Approximate values from a learned model for materials that may not exist (not simulated directly).

ML-r2SCAN predicts that ErPt3 on SiGe(001) has an interfacial energy per unit area (γ_int) of -0.16 J/m2.
ML-r2SCAN predicts that Pt3Pb in contact with CdSe(0001) has an interfacial energy per unit area (γ_int) of 0.33 J/m2.